Predictions of a model fitted to DFT for known or invented materials

CaZn$_{5}$Se$_{6}$ (No. 12)
functional: ML-HSE06 hybrid DFT
electronic part of the relative permittivity (ε$_{el}$): 7.12

BiSbO4 (Pnc2)
functional: ML-HSE06 hybrid DFT
electronic part of the relative permittivity (ε$_{el}$): 4.72

Nd2Al9In3N14 (P-1)
functional: ML-HSE06 hybrid DFT
electronic part of the relative permittivity (ε$_{el}$): 5.15

MgNbVO$_{2}$F$_{8}$ (No. 2)
functional: ML-HSE06 hybrid DFT
electronic part of the relative permittivity (ε$_{el}$): 2.25

RaScGaOS$_{3}$ (No. 1)
functional: ML-r²SCAN and r²SCAN+rVV10
electronic part of the relative permittivity (ε$_{el}$): 4.77

Ga2CO (P-4m2)
functional: ML-r2SCAN meta-GGA
electronic part of the relative permittivity (ε$_{el}$): 6.32

Li2C2N8·2H2O (P-1)
functional: ML-r²SCAN and r²SCAN+rVV10
electronic part of the relative permittivity (ε$_{el}$): 2.59

Li$_{3}$SrCuN$_{2}$ (No. 109)
functional: ML-r2SCAN meta-GGA
r2SCAN-calculated ε$_{inf}$: 6.84

Ti$_{5}$F$_{9}$ (No. 2)
functional: ML-HSE06, on the structure from r²SCAN+U
electronic part of the relative permittivity (ε$_{el}$): 4.01

BaSrHfGeO$_{6}$ (No. 216)
functional: ML-r2SCAN meta-GGA
electronic part of the relative permittivity (ε$_{el}$): 4.16

CaAuBS$_{4}$ (No. 63)
functional: ML-r2SCAN meta-GGA
electronic part of the relative permittivity (ε$_{el}$): 6.18

Cs$_{2}$ZnS$_{2}$ (No. 72)
functional: ML-r2SCAN meta-GGA
r2SCAN-calculated ε$_{inf}$: 3.78